A fitted model's guesses for real and hypothetical materials (not simulated directly):

- tetragonal BeIr₂Fe₇ in I4/mmm, (101) surface plane: ML-RPBE RPBE adsorption energy of N -0.7 eV
- Al₀.₅₄Y₀.₂₃La₀.₁₃Hf₀.₁O₁.₅₅ glass: ML-r2SCAN+rVV10 (remark: a learned potential made the glass) E 120 GPa
- amorphous La61Si29Ta10 oxynitride with 37% N: ML-r²SCAN (remark: a learned potential made the glass) energy of formation -2.6 eV per atom
- TmSc3O6 in Ibca: ML-TASK (remark: 4f levels left out) predicted band gap 5.3 eV
- HgScPS in Pmn21, (010) surface: ML-r²SCAN VBM depth below vacuum 5.5 eV
- Li3AlF6 in P3m1: ML-r²SCAN electron effective mass m* 0.7 m0
- monoclinic Al₂GeI₈ in C2/m: ML-r2SCAN+rVV10 predicted band gap 2.8 eV
- monoclinic Ba₂Gd₂YCuO₇ in Pc: ML-r2SCANh high-frequency dielectric constant 4.1
- interface of LaLu₀.₂₅Ga₀.₇₅O₃ with SrGe₀.₇₅Ti₀.₂₅O₃, strained to SrSnO₃ (001): an ML model of a dielectric-dependent hybrid with spin–orbit coupling (remark: this method failed a lab check) band offset CBM(second layer) − CBM(first layer) -2.3 eV
- Na2Ga5Pd7Au8 in P4/mmm: ML-r²SCAN electrical resistivity at 300 K 15 μΩ·cm
- Ga₀.₄₉Ti₀.₃Zn₀.₁₂Bi₀.₀₉O₁.₅₉ glass: ML-r2SCAN+rVV10 (remark: a learned potential made the glass) formation energy E_f -2.4 eV per atom
- Y6SnSe2S3 in C2/m, neutral S vacancy, S-rich: ML-r2SCAN+rVV10 formation energy 4.9 eV